Estimates for ideal, clean interfaces

We ran estimated r2SCAN+rVV10 on the cubic SrS(100)/hexagonal SrAgP(10-10) interface and found that its interface separation energy is 0.7 J/m^2.
When the bcc Cr(111)/cubic Mg2Sn(111) interface is calculated with estimated r2SCAN+rVV10 (remark: this method failed a lab check: work of separation), the interface separation energy is 1.89 J/m^2.
We ran estimated r2SCAN+rVV10 on the SiO2(001) (P43212)/tetragonal BiOCl(001) interface and found that its interface separation energy is 1.05 J/m^2.
We ran estimated r2SCAN+rVV10 on the hexagonal Cr2AlC(0001)/cubic Mo3Ga(110) interface and found that its interface separation energy is 5.1 J/m^2.